Estimates for ideal, clean interfaces

Within ML-estimated r²SCAN+rVV10, the P42/nmc Nb4O5(100)/Cmc21 Sr2Nb2O7(010) interface (remark: this method failed a lab check: work of separation) is found to have a work of separation per unit area of 1.94 J/m². the Fm-3m Cu(100)/I41md NbAs(001) interface was studied in ML-estimated r²SCAN+rVV10, where its work of separation per unit area equals 4.13 J/m². Within ML-estimated r²SCAN+rVV10, Fm-3m Ir(111) on Pm-3m BaZrO3(100) (remark: this method failed a lab check: work of separation) is found to have a work of separation per unit area of 1.46 J/m². the Fm-3m HfN(100)/Fm-3m YSe(100) interface was studied in ML-estimated r²SCAN+rVV10, where its work of separation per unit area equals 0.92 J/m². Within ML-estimated r²SCAN+rVV10, the Fm-3m ThN(111)/Pm-3n Mo3Ga(111) interface is found to have a work of separation per unit area of 3.6 J/m². a RuAl(110) coating on Ta-terminated tungsten carbide-structured TaN(10−11) was studied in ML-estimated r²SCAN+rVV10 (remark: this method has passed no lab check, and failed one on pairs that react), where its interface separation energy equals 4.5 J/m². the Ccce AuSn4(010)/Pm-3m PrCd(111) interface was studied in ML-estimated r²SCAN+rVV10, where its work of separation per unit area equals 2.17 J/m². Within ML-estimated r²SCAN+rVV10, Fm-3m Cu(100) on P-4m2 Si3Ge(110) [diamond structure (100)] (remark: this method failed a lab check: work of separation) is found to have a work of separation per unit area of 2.8 J/m². the Cmcm Nb2B3(010)/R-3c TeO3(01-12) interface was studied in ML-estimated r²SCAN+rVV10 (remark: this method failed a lab check: work of separation), where its work of separation per unit area equals 6.72 J/m². the P-6m2 ZrTe(10-10)/Pmmn Cu3Al(021) interface was studied in ML-estimated r²SCAN+rVV10, where its work of separation per unit area equals 0.91 J/m². the Fd-3m SrPd2(110)/Pbca ZnAs(010) interface was studied in ML-estimated r²SCAN+rVV10 (remark: this method failed a lab check: work of separation), where its work of separation per unit area equals 2.05 J/m². the P63/mcm Hf5Ge3(10-10)/P63/mmc Be(10-10) interface was studied in ML-estimated r²SCAN+rVV10, where its work of separation per unit area equals 3.62 J/m². Within ML-estimated r²SCAN+rVV10, the Fd-3m LiGa(110)/P63mc CdSe(11-20) interface (remark: this method failed a lab check: work of separation) is found to have a work of separation per unit area of 0.97 J/m². Within ML-estimated r²SCAN+rVV10, Pm-3m LaSn3(110) on Fm-3m Cu(110) is found to have a work of separation per unit area of 2.17 J/m². Pm-3m HoHg(100) on Cmcm ZrSi2(021) was studied in ML-estimated r²SCAN+rVV10, where its work of separation per unit area equals 2.88 J/m². the Fm-3m Co(110)/P213 PdGa(110) interface was studied in ML-estimated r²SCAN+rVV10, where its work of separation per unit area equals 3.61 J/m². the Fm-3m Cu(110)/I4/mmm Sm2O2Te(101) interface was studied in ML-estimated r²SCAN+rVV10 (remark: this method failed a lab check: work of separation), where its work of separation per unit area equals 1.23 J/m². Fm-3m SrS(100) on Pm-3m PbTiO3(110) was studied in ML-estimated r²SCAN+rVV10, where its work of separation per unit area equals 0.85 J/m². the Fm-3m KH(100)/Fm-3m CdF2(111) interface was studied in ML-estimated r²SCAN+rVV10, where its work of separation per unit area equals 0.45 J/m². Within ML-estimated r²SCAN+rVV10, the P63/mmc La(0001)/Fm-3m BaSe(100) interface (remark: this method failed a lab check: work of separation) is found to have a work of separation per unit area of 0.81 J/m². the Fm-3m HoAs(100)/Fm-3m LaH2(111) interface was studied in ML-estimated r²SCAN+rVV10, where its work of separation per unit area equals 1.16 J/m². Within ML-estimated r²SCAN+rVV10, P6/mmm TaB2(10-11) on Cmcm YSi(010) is found to have a work of separation per unit area of 2.53 J/m². Within ML-estimated r²SCAN+rVV10, Pm-3m ThRh3(100) on Fm-3m Co2MnSn(110) is found to have a work of separation per unit area of 4.32 J/m². Within ML-estimated r²SCAN+rVV10, the P63/mcm Ta5N6(10-10)/Fm-3m Au(100) interface is found to have a work of separation per unit area of 3.1 J/m².